Rough figures, taken from calculations and perturbed at random.

Applied to the junction formed by a layer of Ge on (001)-oriented Si, approximate r2SCAN gives the electron barrier from Si into Ge as 0.37 eV.
Density functional theory with approximate HSE06 puts the electron barrier from GaAs into In$_{0.5}$Ga$_{0.5}$P for the junction between the In$_{0.5}$Ga$_{0.5}$P layer and the underlying (001)-oriented GaAs at 0.19 eV.
Approximate r2SCAN electron barrier from GaSb into InAs for the junction between the InAs layer and the underlying (001)-oriented GaSb: about -0.83 eV.
At the approximate r2SCAN level, the electron barrier from Si into Si$_{0.5}$Ge$_{0.5}$ for the interface of Si0.5Ge0.5 on Si(001) (remark: the alloy is an ordered stand-in) is about 0.02 eV.
